Output of a DFT surrogate (not first-principles results):

We ran ML-r2SCAN+rVV10 with HSE06 band edges on a molybdenum phosphide (10$\bar{1}$0) contact to rhombohedral molybdenum disulfide (0001) (remark: this method failed a lab check) and found that its n-SBH is 0.9 eV.
When substitutional Al on the Zr site in ZrNb$_4$O$_8$ (zirconium niobium oxide) in #187 (under the most favorable growth conditions for the defect) is calculated with ML-r2SCAN with HSE06 band edges (remark: further charges may be stable), the midgap formation energy is 1.0 eV.
When Li11ZrAs5 in Cm is calculated with ML-r²SCAN, the m$_e$* is 0.8 m_0.
When Ho$_2$Al$_3$Ge$_4$ (holmium aluminum germanide) in #64 is calculated with ML-r²SCAN, the shear modulus is 43 GPa.
We ran ML-r2SCAN+rVV10 on SrAg$_2$BiAs (strontium silver bismuth arsenide) in #129 and found that its ħω_p is 4.5 eV.
We ran ML-r²SCAN on TiN on amorphous ZrO2 (remark: a learned potential made the glass) and found that its work per unit area to separate the interface without relaxation is 2.3 J/m2.
When a Sr-on-Zn antisite in SrZn$_2$N$_2$ (strontium zinc nitride) in #164 is calculated with ML-r2SCAN with HSE06 band edges (remark: further charges may be stable), the (+/0) CTL above the VBM is 0.2 eV.
We ran ML-r2SCAN+rVV10 on the (113) Sn surface in #67 and found that its surface energy σ is 0.7 J/m2.
We ran ML-r2SCAN+rVV10 on Cs$_2$HgS$_2$ (cesium mercury sulfide) in #139 and found that its m$_e$* is 0.6 m_0.
When amorphous 83.7SiO$_2$·4.9In$_2$O$_3$·3.8B$_2$O$_3$·7.6CaO is calculated with ML-r²SCAN (remark: a learned potential made the glass), the static dielectric constant is 5.1.
When PrH$_3$IBr$_6$ in #4 is calculated with ML-HSE (remark: 4f levels left out), the estimated VBM–CBM gap is 3.0 eV.
We ran ML-r2SCAN with HSE06 band edges on a Ca self-interstitial in CaZn$_7$O$_8$ (calcium zinc oxide) in #156 (remark: further charges may be stable) and found that its (+/0) CTL above the VBM is 2.7 eV.